Surrogate-model predictions

HfO2(010) [Pbca]/tetragonal SrCu2O2(100) interface
functional: ML-r²SCAN+rVV10
work of interfacial separation: 1.76 J m-2

cubic Na(110)/orthorhombic Ir3Si4(100) interface
functional: ML-r²SCAN+rVV10
work of interfacial separation: 1.49 J m-2

R-3m PtCoO2(0001) on P4/nmm HfSiS(001)
functional: ML-r²SCAN+rVV10
work of interfacial separation: 3.21 J m-2

hexagonal BN(0001)/tetragonal ScVO4(101) interface
functional: ML-r²SCAN+rVV10
work of interfacial separation: 0.37 J m-2